formula & symmetry & system & functional & remark & result \\
\hline
ordered AlSe0.25S0.75 & P63/mmc, hexagonal & - & ML-r²SCAN+rVV10 & - & lattice contribution to the thermal conductivity at 300 K (directional average, single isotope per element, r2SCAN + BTE) 23.9 W/(m·K) \\
ErS on GaN(000-1) & - & - & ML-r²SCAN with HSE06 band edges & this method failed a lab check; 4f levels left out & barrier height ΦBn 0.23 eV \\
Sr6La5Y6Ag2I5 & Amm2, orthorhombic & - & ML-r2SCAN & - & ΔEf -0.62 eV per atom \\
Ba2MgGe2O7 & P-421m, tetragonal & point defect Al_Ge & ML-HSE06 & further charges may be stable & E(-1/0) - E_VBM 1.40 eV \\